Properties predicted by machine learning for real and hypothetical materials (not simulated directly):

crystal & symmetry & functional & remark & result \\
\hline
MgS0.9375Se0.0625/In0.5Al0.5As interface on GaAs(110) & - & ML-HSE06 + spin-orbit coupling & this method failed a lab check & hole barrier from the first layer into the second -2.45 eV \\
rhombohedral Ba2HfNb2N6 (barium hafnium niobium nitride) & R-3m, #166 & ML-r2SCAN & - & predicted band gap 0.96 eV \\